Task: estimate the ML-r2SCAN+U and HSE06 result for CdMg$_{2}$O$_{4}$ [I4$_{1}$/amd].
Answer: ionic contribution to the dielectric constant 5.0

Task: estimate the ML-r2SCAN meta-GGA result for Y$_{2}$Mg$_{2}$ZnInGa$_{3}$Co$_{3}$ [P-3m1].
Answer: E-modulus 114 GPa

Task: estimate the ML-r2SCAN with HSE06 band edges result for the RuAl/Si(111) interface, with Pt segregation (remark: this method failed a lab check).
Answer: p-type SBH 0.40 eV

Q: What does ML-r2SCAN meta-GGA give for Ca$_{2}$AlZnPt$_{3}$ [P312]?
A: The R at λ = 633 nm is 56.5 %.

Task: estimate the ML-r2SCAN meta-GGA result for Mo2Co3Si [P63/mmc].
Answer: imaginary relative permittivity (2nk) at 633 nm 33.2

Q: What does ML-r2SCAN meta-GGA give for Ba2HfCd [P21/m]?
A: The net magnetic moment μ is 0.001 μB/atom.

Q: What does ML-r2SCAN + SOC give for Bi2CaZrO6 [R3]?
A: The spin-splitting energy ΔE (CB) is 154.7 meV.

Task: estimate the ML-r2SCAN meta-GGA result for Li3HoGaH3O6 [R-3c].
Answer: conduction-band polaron binding energy 172 meV